Output of a DFT surrogate (not calculations):

Crystal  Space group  Functional  Static εr
Li2MgNb4O8  R-3m, no. 166  ML-r2SCANh  14
Ag4HgSi2Se7  Cc, no. 9  ML-r2SCAN  14